Estimates, from a fitted model

Columns: ML-estimated compression modulus [GPa]; ML-estimated formation enthalpy [eV per atom]; ML-estimated melting temperature T_m [K]
Pb$_{2}$SeO$_{3}$ is 40.6 -1.05 1100
samarium iron telluride Sm$_{2}$FeTe$_{4}$ is 47.7 -1.20 1500
GdSbO$_{4}$ is 147 -2.66 2000
K6Cd3GaSb5 is 23.0 -0.47 930
CaLi2Mg2Ge2 is 46.8 -0.48 1200
Sr3Mn2RuO9 is 148 -2.40 1800
Sb$_{5}$S$_{4}$ is 33.4 -0.23 840
B0.11Ca0.89N0.67 is 80 -1.06 1600
TlCl3 is 12.9 -0.82 440
ZnAgCl3 is 19.7 -1.11 520
monoclinic Cs$_{2}$WO$_{4}$ (caesium tungstate) [C2/m] is 22.9 -2.35 1100
Ba3MoTa0.1Nb0.9O8.5 is 70 -2.96 1700
Co0.45Ir0.55 [Fm-3m] is 279 0.02 1900
Fe$_{4}$Si$_{2}$O$_{7}$(OH)$_{2}$ is 105 -2.01 1400
Al$_{2}$Si$_{0.935}$O$_{1.6}$F$_{4.4}$H$_{0.408}$ is 75 -3.40 1000
chromium rhodium sulfide CrRhS$_{4}$ is 89 -0.65 1300
vanadium nickel lead sulfide V$_{4}$Ni$_{2}$Pb$_{3}$S$_{17}$ is 38.1 -0.60 1000
SrCsAs is 21.6 -0.95 1200
Er4O9Sr3 is 119 -3.62 2400
iron nickel hydride FeNi$_{2}$H$_{6}$ is 130 0.02 850
RbEu(CoAs)$_{4}$ is 46.9 -0.54 1400
potassium samarium fluoride K$_{3}$SmF$_{6}$ is 33.2 -3.55 1300
gallium phosphide Ga$_{2}$P is 61 -0.30 890
YFeCoRu intermetallic is 132 -0.22 1400